ML-r2SCAN predicts that SrTiNb8PoO18(100) (C2/c) (from the bulk band edges) has an ionization potential of 4.02 eV. ML-HSE06 predicts that the (1-10) surface of BeCF6 (P-1) (from the bulk band edges) has an ionization potential of 11.42 eV. ML-r2SCAN predicts that Ag2GeS3(010) (Cc) (from the bulk band edges) has an ionization potential of 5.83 eV. ML-r2SCAN gives the (021) surface of Cs2IF3 (Cmcm) (from the bulk band edges) an ionization potential of 5.22 eV. ML-HSE06 gives the (001) surface of KGdO2 (I41/amd) (from the bulk band edges) an ionization potential of 4.28 eV. ML-r²SCAN+rVV10 predicts that C13H11BrN2O3S(100) (P21) (from the bulk band edges) has an ionization potential of 5.64 eV. ML-r2SCAN predicts that C8H6N4(110) (P-1) (from the bulk band edges) has an ionization potential of 6.23 eV. ML-HSE06 gives the (110) surface of Ti3N4 (I-43d) (from the bulk band edges) an ionization potential of 3.94 eV. ML-r2SCAN predicts that BeSnO3(11-20) (R-3c) (from the bulk band edges) has an ionization potential of 8.40 eV. ML-HSE06 gives Ga2Ni3GeW7O24(001) (P-1) (from the bulk band edges) an ionization potential of 5.54 eV. ML-HSE06 gives the (10-14) surface of Li2PdBr4 (R32) (from the bulk band edges) an ionization potential of 7.24 eV. ML-HSE06 predicts that the (100) surface of Sr2PbIrO6 (C2/m) (from the bulk band edges) has an ionization potential of 3.90 eV. ML-r2SCAN gives lead zirconium oxide(010) (Amm2) (from the bulk band edges) an ionization potential of 5.34 eV. ML-r2SCAN predicts that RuAs3O9(011) (P-1) (from the bulk band edges) has an ionization potential of 7.18 eV. ML-HSE06 gives BaZrN2(001) (P4/nmm) (from the bulk band edges) an ionization potential of 2.53 eV. ML-r²SCAN+rVV10 predicts that ordered Zn0.5Cd0.5Te(112) (P-4m2) (from the bulk band edges) has an ionization potential of 5.42 eV. ML-HSE06 predicts that the (10-10) surface of ZnZrO3 (P63mc) (from the bulk band edges) has an ionization potential of 7.21 eV. ML-HSE06 predicts that Ba2SiCl2O3(10-10) (P-62c) (from the bulk band edges) has an ionization potential of 6.30 eV. ML-r2SCAN predicts that gallia(20-1) (C2/m) (from the bulk band edges) has an ionization potential of 8.35 eV. ML-HSE06 predicts that MnZrSe3(0001) (P-31c) (from the bulk band edges) has an ionization potential of 5.69 eV. ML-r2SCAN gives Zn10Ge9Pd6O40(100) (Pmn21) (from the bulk band edges) an ionization potential of 7.04 eV. ML-r²SCAN+rVV10 gives the (102) surface of Ba2ErI7 (P21/c) (from the bulk band edges) (remark: 4f levels left out) an ionization potential of 6.36 eV. ML-r2SCAN gives Zn3P2Se8(111) (P-4n2) (from the bulk band edges) an ionization potential of 5.86 eV. ML-HSE06 gives the (31-1) surface of Zr3OS5 (Cm) (from the bulk band edges) an ionization potential of 6.66 eV.